Learned estimates of DFT results for known or invented materials

V_O (q = 0) in ilmenite-type MnMgO₃ (O-rich chemical potentials) was studied in ML-r2SCAN meta-GGA, where its E_f equals 3.89 eV. V_Mg (q = 0) in AlRh₃Mg₂ [R3̄m, #166] (Mg-rich chemical potentials) was studied in ML-r2SCAN meta-GGA, where its E_f equals 2.87 eV. Within ML-r2SCAN meta-GGA, V_O (q = 0) in Gd₂CuScO₆ [R3, #146] (O-rich chemical potentials) is found to have an E_f of 2.19 eV. V_S (q = 0) in WK₂S₄ [Pnma, #62] (S-rich chemical potentials) was studied in ML-r2SCAN meta-GGA, where its E_f equals 3.01 eV. V_Li (q = 0) in RhLiLa₂O₆ [P2₁/c, #14] (Li-rich chemical potentials) was studied in ML-r2SCAN meta-GGA, where its E_f equals 4.13 eV. V_Ac (q = 0) in Ru₂Ac₃LiO₉ [P3̄m1, #164] (Ac-rich chemical potentials) was studied in ML-r2SCAN meta-GGA, where its E_f equals 7.79 eV. Within ML-r2SCAN meta-GGA, V_Ta (q = 0) in Ti₁₄Ta₃Sc₂Se₁₂N₄ [Fm3̄m, #225] (Ta-rich chemical potentials) is found to have an E_f of 0.70 eV. A neutral S vacancy in BaBiAgS3 [C2/m] (S-rich) was studied in ML-HSE06+D3, where its E_f equals 1.85 eV. A neutral P vacancy in Ca5In2P6 [C2] (P-rich) was studied in ML-r²SCAN+rVV10, where its E_f equals 1.54 eV. Within ML-r²SCAN+rVV10, V_In (q = 0) in ordered In₀.₂₅Al₀.₇₅As [P4̄3m, #215] (In-rich chemical potentials) is found to have an E_f of 4.21 eV. Within ML-r2SCAN meta-GGA, V_O (q = 0) in CrBi₂O₆ [C2/c, #15] (O-rich chemical potentials) is found to have an E_f of 2.41 eV. V_Se (q = 0) in Cd₂Se₃ [Pnma, #62] (Se-rich chemical potentials) was studied in ML-r²SCAN+rVV10, where its E_f equals 0.86 eV. Within ML-r²SCAN+rVV10, V_Cu (q = 0) in CuRbO [P4/nmm, #129] (Cu-rich chemical potentials) is found to have an E_f of 0.90 eV. Within ML-r2SCAN meta-GGA, V_La (q = 0) in Pd₄La₃Ge₄ [P31m, #157] (La-rich chemical potentials) is found to have an E_f of 4.41 eV. V_Si (q = 0) in Be₂CoSi₃ [P3, #143] (Si-rich chemical potentials) was studied in ML-r2SCAN meta-GGA, where its E_f equals 0.69 eV. Within ML-r2SCAN meta-GGA, V_Cl (q = 0) in Sr₂AsCl [R3̄m, #166] (Cl-rich chemical potentials) is found to have an E_f of 4.73 eV. V_O (q = 0) in Gd₅Si₂AlO₁₃ [Pm, #6] (O-rich chemical potentials) was studied in ML-r2SCAN meta-GGA, where its E_f equals 6.06 eV. V_Pd (q = 0) in Pd₂Sc₃N [P4₁32, #213] (Pd-rich chemical potentials) was studied in ML-r2SCAN meta-GGA, where its E_f equals 2.10 eV. A neutral Hf vacancy in HfRh6Al5 [Cmmm] (Hf-rich) was studied in ML-r2SCAN meta-GGA, where its E_f equals 1.99 eV. Within ML-r2SCAN meta-GGA, V_O (q = 0) in Ti₂HfO₆ [P1, #1] (O-rich chemical potentials) is found to have an E_f of 5.50 eV. Within ML-r2SCAN meta-GGA, V_Se (q = 0) in Sc₂La₄Se [P1̄, #2] (Se-rich chemical potentials) is found to have an E_f of 4.66 eV. V_Ge (q = 0) in HfRh₂Ge [I4/mmm, #139] (Ge-rich chemical potentials) was studied in ML-r2SCAN meta-GGA, where its E_f equals 1.77 eV. V_Y (q = 0) in Zr₄YN₆ [Cmcm, #63] (Y-rich chemical potentials) was studied in ML-r2SCAN meta-GGA, where its E_f equals 4.72 eV. Within ML-r2SCAN meta-GGA, V_Mg (q = 0) in ordered Mg₀.₇₅Zn₀.₂₅Se [I4̄2m, #121] (Mg-rich chemical potentials) is found to have an E_f of 5.59 eV.